formula & space group & case & theory & surface energy per unit area [J m-2] \\
\hline
Pd5 Sb1 Se2(103) & I4/mmm, #139 & - & ML-r²SCAN+rVV10 & 0.83 \\
F6 K1 P1(11-20) & R-3, #148 & - & ML-r2SCAN meta-GGA & 0.16 \\
LaAs2P & Pm & (12-1) surface & ML-r2SCAN meta-GGA & 0.69 \\
C14H10Cu2O6(10-2) & P21/c, #14 & - & ML-r²SCAN+rVV10 & 0.21 \\